Estimates for ideal, clean interfaces

a ScPt3 (111)/ZrW2 (111) junction was studied in ML-predicted r2SCAN+rVV10, where its work of separation equals 5.21 J/m².

Within ML-predicted r2SCAN+rVV10, a FeSn (0001)/TaBO4 (110) junction (remark: this method failed a lab check: work of separation) is found to have a work of separation of 2.03 J/m².